Machine-learning estimates, not calculations

SrNiF6(11-20) (R-3m) grown on TcP3(100) (Pnma) by ML-predicted r²SCAN+rVV10 => interface separation energy 1.59 J/m^2
Fe(110) on Ti5Si3(10−10) by ML-predicted r²SCAN+rVV10 (remark: this method has passed no lab check, and failed one on pairs that react) => work of interfacial separation per unit area 4.52 J/m^2
Pm-3m HfRu(110) on P21/c Pd7Se2(001) by ML-predicted r²SCAN+rVV10 => interface separation energy 3.77 J/m^2
K2Se(111) (Fm-3m) grown on CaSc2O4(100) (Pnma) by ML-predicted r²SCAN+rVV10 => interface separation energy 0.78 J/m^2